Estimated by a model fitted to DFT

crystal  theory  remark  ideal work of separation [J m-2]
film of cubic TiN(100) on cubic ZnSe2(110)  ML-predicted r2SCAN+rVV10  this method failed a lab check: work of separation  1
film of tetragonal Nb5Te4(110) on hexagonal TiB2(10-11)  ML-predicted r2SCAN+rVV10  -  1.52
film of cubic Pd(100) on rhombohedral Bi(0001)  ML-predicted r2SCAN+rVV10  -  2.12
film of cubic GeTe(100) on cubic RbBr(100)  ML-predicted r2SCAN+rVV10  -  0.19
interface between Ce(111) and LaScO3(001)  ML-predicted r2SCAN+rVV10  this method failed a lab check: a work of adhesion's change between two substrates  1.71
P63/mmc Zr(0001) on Fm-3m Pt(100)  ML-predicted r2SCAN+rVV10  -  6.58
film of tetragonal Ti4O5(100) on hexagonal Co(10-10)  ML-predicted r2SCAN+rVV10  -  3.65
film of hexagonal Sm(0001) on TiSi2(010) (Fddd)  ML-predicted r2SCAN+rVV10  -  2.76
film of tetragonal Zr3GeO8(101) on orthorhombic Ba2ZnAs2(010)  ML-predicted r2SCAN+rVV10  -  1.25
film of hexagonal ThIr5(11-21) on monoclinic Ni3Sn4(20-1)  ML-predicted r2SCAN+rVV10  -  3.45
film of hexagonal Ti(0001) on hexagonal Ru(0001)  ML-predicted r2SCAN+rVV10  -  5.82
R-3c Ni3C(01-12) on Pnnm FeAs2(010)  ML-predicted r2SCAN+rVV10  this method failed a lab check: work of separation  2.86
Pt3Sn(111) on B-ended AlB2(0001) (aluminium diboride structure)  ML-predicted r2SCAN+rVV10  this method has passed no lab check, and failed one on pairs that react  2.27
film of cubic Sc3InN(110) on cubic Ir(100)  ML-predicted r2SCAN+rVV10  -  4.39
film of tetragonal Hf2Si(001) on hexagonal AuSn(10-11)  ML-predicted r2SCAN+rVV10  -  3.39
film of cubic ScPt(110) on cubic YbPd(111)  ML-predicted r2SCAN+rVV10  -  2.54
Pnma ZrGe(001) on P63/mmc Nb2AlC(0001)  ML-predicted r2SCAN+rVV10  -  3.91
film of cubic TaIr3(100) on TiSi2(111) (Fddd)  ML-predicted r2SCAN+rVV10  -  5.07
P-6m2 WC(10-11) on I41/amd YSi2(103)  ML-predicted r2SCAN+rVV10  -  3.33
film of monoclinic TaSe3(10-1) on tetragonal WB(001)  ML-predicted r2SCAN+rVV10  -  0.54
film of orthorhombic PdSe2(001) on cubic KTaO3(110)  ML-predicted r2SCAN+rVV10  -  0.37
P63/mmc AuSn(10-11) on Ccce AuSn4(010)  ML-predicted r2SCAN+rVV10  -  1.12
film of cubic DyH2(111) on cubic Pd3Sn(111)  ML-predicted r2SCAN+rVV10  -  2.33
Pnma ZrPtGe(101) on R-3m RbDyO2(10-14)  ML-predicted r2SCAN+rVV10  this method failed a lab check: work of separation  1.35
film of cubic V(100) on cubic Mg3NF3(100)  ML-predicted r2SCAN+rVV10  this method failed a lab check: work of separation  2.61
film of orthorhombic TiSi(001) on hexagonal Tm(10-11)  ML-predicted r2SCAN+rVV10  -  3.07
film of hexagonal Nb3Te4(10-10) on cubic RuAl(110)  ML-predicted r2SCAN+rVV10  -  1.9
film of hexagonal ThNi2(10-10) on cubic PbTiO3(100)  ML-predicted r2SCAN+rVV10  this method failed a lab check: work of separation  3.45
film of cubic CuAu3(110) on orthorhombic Sb2Se3(100)  ML-predicted r2SCAN+rVV10  this method failed a lab check: work of separation  0.97
film of orthorhombic InBr(010) on monoclinic La2SiO5(010)  ML-predicted r2SCAN+rVV10  -  0.58
Cmcm ZrSi2(021) on P63/mmc Hf(10-11)  ML-predicted r2SCAN+rVV10  -  3.65
film of cubic YPd3(100) on cubic ThGe(100)  ML-predicted r2SCAN+rVV10  -  3.01